Estimates, from a fitted model

# ML-estimated Debye temperature θ_D [K]
PdSe4 = 176
LaCu₀.₄Te₁.₉Se₀.₁ = 212
Au₃Si₄ [#71] = 268
PdZrB [#62] = 410
Sn0.89In0.11S [Pnma] = 220
TiMnSb = 322
CaCo2Cl9 = 203
Cr₀.₃₅Pt₀.₆₅ = 344
CoAsNi = 326
NiInSm = 238
B₃Sb₇ = 272
Y₃Si₃Ag₂ = 378
S₇Pd₃ = 252
BiRb = 111
KCoHSO5 [P21/m] = 375
Ta₃YS₆ = 329